Estimates, from a fitted model

ML-estimated bulk modulus [GPa]:
Ca7Si8Ni3O26: 104
PbS0.92Se0.08: 53
Y(InS2)3: 69
ZrAl13: 82
HgS0.36Se0.64: 57
CeBr2: 20.9
Fe0.95Mn0.0338Al0.0112Mg0.005CO3 (R-3c, No. 167): 118
Cr2GeN: 172
Li6Pd3Pb2Br2F14: 46.4
ordered K1.75Na0.25S3 (Im-3, No. 204): 18.8
Eu3Sn8: 47.5
LiGd0.71Fe0.29Si2O6 (C2/c, No. 15): 114
Ba2WO3Cl4: 38.7
LaNi2P0.81Ge1.19: 119
Rb3Bi2Cl9: 15.3
HfTiNbNi: 140
I4/mmm Cs0.9Rb0.1O1.87: 18.7
Sr2MnGeO6: 156
SmP4HS12: 17.7
Ho2Ge4P6C: 64
Mn2CS: 110
Ti0.6O0.4: 201
CoCl: 30.2
CdSnSb2: 47.9
CaNiH4 (Cmc21, No. 36): 51
La2Mn2O7: 161
RhW: 301
K0.53Li1.47MgC2O6: 62
ReMgCoMn: 145
NdMgAsO0.62F0.38: 78
Zn0.87Mn0.13Se: 63
Al0.63Si0.37: 79